ML estimates for known or invented materials:

ML-DD-RSH-CAM gives an oxygen vacancy (V$_\text{O}$) in monoclinic MgP$_{2}$O$_{6}$ (magnesium metaphosphate) (C2/c, #15) (remark: further charges may be stable) a (0/-1) acceptor level above the valence band of 8.55 eV.
ML-DFT-HSE06 gives a tellurium-on-barium antisite (Te$_\text{Ba}$) in triclinic Cr$_{2}$Ba$_{2}$TeO$_{9}$ (P-1, #2) (remark: further charges may be stable) a (0/-1) acceptor level above the valence band of 2.51 eV.
ML-DFT-HSE06 predicts that W on Nb's site in Cu6TaNbSe8 (F-43m) (remark: further charges may be stable) has a (0/-1) acceptor level above the valence band of 2.21 eV.
ML-DFT-HSE06 predicts that a tin substitutional on titanium (Sn$_\text{Ti}$) in monoclinic TiHgCu$_{2}$Se$_{2}$S$_{2}$ (P2, #3) (remark: further charges may be stable) has a (0/-1) acceptor level above the valence band of 1.63 eV.
ML-DFT-HSE06 predicts that a copper-on-tellurium antisite (Cu$_\text{Te}$) in tetragonal ordered LuCuTe$_{0.5}$Se$_{1.5}$ (P-42$_{1}$c, #114) (remark: further charges may be stable) has a (0/-1) acceptor level above the valence band of 1.15 eV.
ML-DD-RSH-CAM predicts that a carbon substitutional on arsenic (C$_\text{As}$) in tetragonal ordered ZnGe$_{0.5}$Sn$_{0.5}$As$_{2}$ (I-4, #82) (remark: further charges may be stable) has a (0/-1) acceptor level above the valence band of 0.00 eV.
ML-DFT-HSE06 predicts that W on Nb's site in Ag3NbTe2S2 (Cmm2) (remark: further charges may be stable) has a (0/-1) acceptor level above the valence band of 1.73 eV.
ML-DFT-HSE06 predicts that an oxygen substitutional on chlorine (O$_\text{Cl}$) in rhombohedral ordered MgBr$_{0.5}$Cl$_{1.5}$ (R-3m, #166) (remark: further charges may be stable) has a (0/-1) acceptor level above the valence band of 1.96 eV.